{"compound": "CuTe on top of AlGaSb2 (001)", "method": "ML-r2SCAN meta-GGA", "interface energy E_int [J/m²]": 0.25}
{"compound": "YS on top of CdS (000-1)", "method": "ML-r2SCAN meta-GGA", "interface energy E_int [J/m²]": -1.21}
{"compound": "Ni4B3 on ZnSe(001)", "method": "ML-r2SCAN meta-GGA", "interface energy E_int [J/m²]": 1.59}
{"compound": "Ta2Si on top of β-Ga2O3 (100)", "method": "ML-r2SCAN meta-GGA", "interface energy E_int [J/m²]": 0.40}
{"compound": "Cr3Ga on top of Ga2AsSb (110)", "method": "ML-r2SCAN meta-GGA", "interface energy E_int [J/m²]": 1.56}
{"compound": "TiRh3 on top of ZnO (10-10)", "method": "ML-r2SCAN meta-GGA", "interface energy E_int [J/m²]": 0.49}
{"compound": "HfPd3 on O-terminated diamond(111)", "method": "ML-r2SCAN meta-GGA", "interface energy E_int [J/m²]": -3.38}
{"compound": "HfB2 on InAlP2(001)", "method": "ML-r2SCAN meta-GGA", "interface energy E_int [J/m²]": 1.52}
{"compound": "RhIn on top of CdSe (0001)", "method": "ML-r2SCAN meta-GGA", "interface energy E_int [J/m²]": 0.66}
{"compound": "NiBi2 on top of Ge (111)", "method": "ML-r2SCAN meta-GGA", "interface energy E_int [J/m²]": 0.34}
{"compound": "ZrGa2 on top of ZnTe (001)", "method": "ML-r2SCAN meta-GGA", "interface energy E_int [J/m²]": 0.68}
{"compound": "La on top of c-BN (001)", "method": "ML-r2SCAN meta-GGA", "interface energy E_int [J/m²]": 1.87}
{"compound": "Pd2Si on top of O-terminated diamond (001)", "method": "ML-r2SCAN meta-GGA", "interface energy E_int [J/m²]": -1.27}
{"compound": "Mo on ZnS(001)", "method": "ML-r2SCAN meta-GGA", "interface energy E_int [J/m²]": 1.40}
{"compound": "TaSi2 on top of AlSb (110)", "method": "ML-r2SCAN meta-GGA", "interface energy E_int [J/m²]": 1.63}
{"compound": "La3Se4 on top of CdS (000-1)", "method": "ML-r2SCAN meta-GGA", "interface energy E_int [J/m²]": -0.42}
{"compound": "Pt3Zn on top of ZnO (10-10)", "method": "ML-r2SCAN meta-GGA", "interface energy E_int [J/m²]": 1.33}
{"compound": "Dy on InAs(001)", "method": "ML-r2SCAN meta-GGA", "interface energy E_int [J/m²]": -3.29}
{"compound": "WIr on top of AlGaN2 (0001)", "method": "ML-r2SCAN meta-GGA", "interface energy E_int [J/m²]": 2.23}
{"compound": "V3Sb on top of BP (001)", "method": "ML-r2SCAN meta-GGA", "interface energy E_int [J/m²]": 1.36}
{"compound": "Ti3Ga on InP(110)", "method": "ML-r2SCAN meta-GGA", "interface energy E_int [J/m²]": -0.41}
{"compound": "Ti2Cu3 on Ge(111)", "method": "ML-r2SCAN meta-GGA", "interface energy E_int [J/m²]": -0.33}
{"compound": "NbB on top of CdS (0001)", "method": "ML-r2SCAN meta-GGA", "interface energy E_int [J/m²]": 0.87}
{"compound": "Cu3Se2 on top of Ga2AsSb (001)", "method": "ML-r2SCAN meta-GGA", "interface energy E_int [J/m²]": 0.20}